Learned estimates of DFT results for possibly hypothetical materials (not first-principles results).

| formula | space group | theory | remark | result |
|---|---|---|---|---|
| Li3MgFe2(PO4)3 | C2/c | ML-r2SCAN+U | - | predicted band gap 3.33 eV |
| Fm-3m KF(100) on Pm-3m RbMnF3(100) | - | ML-r2SCAN+rVV10 with HSE06 band edges | - | valence offset (film less substrate) -3.01 eV |
| orthorhombic BaLaPtTe3 | Cmcm | ML-r2SCAN+rVV10 | - | predicted band gap 0.00 eV |
| film of NiSi2 on GaP(110) | - | ML-DFT-r2SCAN | - | interface energy 0.89 J/m² |
| Ta(110)/SnO2(101) stack | - | ML-r2SCAN+rVV10 | this method failed a lab check | work of separation 4.58 J/m² |
| monoclinic Na2MgNiF6 | P21/c | ML-r2SCAN+U | - | shear modulus 44.3 GPa |
| film of TaRu on ZnS(110) | - | ML-DFT-r2SCAN | - | interface energy 0.70 J/m² |
| a-Sr0.5Ta0.5O1.5N0.17/ML WSe2 interface | - | ML-r2SCAN with hybrid band edges | a learned potential made the glass; this method failed a lab check | electron barrier 2.30 eV |
| tetragonal Ti6InAs | P4/mmm | ML-DFT-HSE06 | - | predicted band gap 0.00 eV |
| CuBr(110) with a CsF(100) overlayer | - | ML-r2SCAN+rVV10 with HSE06 band edges | - | valence offset (film less substrate) -1.45 eV |
| orthorhombic Mg2NbN3(100) surface | Cmc21 | ML-r2SCAN+rVV10 | - | ionization energy 4.90 eV |
| CuInSe2(110) with an InGaP2(112) [zincblende (110)] overlayer | - | ML-r2SCAN+rVV10 with HSE06 band edges | - | valence offset (film less substrate) -0.10 eV |